Please note that all values here are machine-learned estimates of the indicated method's results, not actual calculations or measurements. Some random noise has been added.

ML-hybrid DFT (HSE06) puts the sequential binding energy (energy with which the preformed neutral cluster holds one further neutral interstitial) for W at an interstitial site bound to a vacancy decorated with four Sn on adjacent substitutional sites in germanium (Ge) at 2.1 eV.
The table lists the ML-hybrid DFT (HSE06) binding energy Eb (> 0 is attractive) for neutral pair from neutral constituents for the Mn_Ge–O_Ge pair in zinc-blende Si0.5Ge0.5 (chemically ordered alloy) as 1.4 eV.
System: a vacancy of Sr next to Sn on Ti's site in tetragonal SrTiO3 (I4/mcm); functional: ML-hybrid DFT (HSE06); binding energy (neutral pair from neutral constituents, positive = bound): -0.3 eV.
ML-r²SCAN+rVV10 predicts the impurity-modified work of separation for CuAu(101) on LaAlO3(10-10) with 6.4 S atoms per square nanometre where the two meet (remark: this method failed a lab check: a work of adhesion's change between two substrates) to be 0.7 J m⁻².
What does ML-hybrid DFT (HSE06) give for the binding energy (positive if they attract) (between neutral defects) of the vacancy-oxygen pair (v$_{\mathrm{Ga}}$–O$_{\mathrm{i}}$) in GaAs? 1.3 eV.
The ML-hybrid DFT (HSE06) prediction for the Eb (neutral pair from neutral constituents, positive = bound) of Ba_B-Mn_i in h-BN (P63/mmc, no. 194) is about 6.1 eV.
Result for substitutional Sn at the interface between ZrGe and Ge(110) (remark: an idealized interface), ML-DFT (r2SCAN) level, segregation energy (dopant energy at the best interface site minus that inside the semiconductor): -0.4 eV.
Evaluating the relaxed separation energy per unit area for a layer of Tl(0001) on a substrate of Pd2Si(0001) with 1.23 ML of F sandwiched between them (remark: this method has passed no lab check, and failed one on pairs that react) with ML-r²SCAN+rVV10 gives about 0.86 J m⁻².
As for a complex of tantalum replacing germanium and tantalum replacing silicon in zinc blende Si<sub>0.5</sub>Ge<sub>0.5</sub> (atomically ordered alloy), the binding energy (positive if they attract) (between neutral defects) with ML-hybrid DFT (HSE06) comes out at 2.09 eV.
Question: For an interface holding F at a dose of 3.2e14 cm^-2 between Mo(110) and Ti-ended TiB2(0001) (remark: not checked against measurements), what is the separation energy per unit area (after relaxation, impurity kept on the side that minimizes the energy) in ML-DFT (r2SCAN)? Answer: about 3.2 J m⁻².
For the interstitial binding energy (relative to the existing neutral cluster and a distant neutral interstitial, positive if bound) for a monovacancy with three As substituted in its first shell in Ge (germanium) after capturing one C atom in an interstitial position, the ML-hybrid DFT (HSE06) value is about 1.5 eV.
According to ML-DFT (r2SCAN), the segregation energy per dopant atom for an extra Mo atom between lattice sites at the interface between a-In0.9P0.1O1.6 and Si(001) (remark: an idealized interface; a learned potential made the glass) equals about 0.5 eV.
Next is Ta(110) on YTaO4(010) with 1.9 S atoms per square nanometre between them (remark: this method failed a lab check: a work of adhesion's change between two substrates), where ML-r²SCAN+rVV10 puts the relaxed interfacial work of separation at 1.3 J m⁻².
In ML-hybrid DFT (HSE06), the association energy for neutral pair from neutral constituents (positive if bound) associated with a pair made of Sc in an interstitial position and Na in an interstitial position in Si is 0.7 eV.
At the ML-hybrid DFT (HSE06) level, the association energy (neutral pair from neutral constituents, energy cost of separating the pair) for an interstitial Ag atom next to N at the O position (Ag<sub>i</sub>–N<sub>O</sub>) in rutile titanium dioxide (P4<sub>2</sub>/mnm, #136) is 2.3 eV.
Based on ML-DFT (r2SCAN), the interfacial dopant segregation energy for an interface between Cd and Si(110) containing an extra Ni atom between lattice sites (remark: an idealized interface) is estimated at -0.6 eV.
Within ML-hybrid DFT (HSE06), the binding energy (positive if they attract) (between neutral defects) for a defect pair of a phosphorus vacancy and chromium at an interstitial site in GaP comes to 2.5 eV.
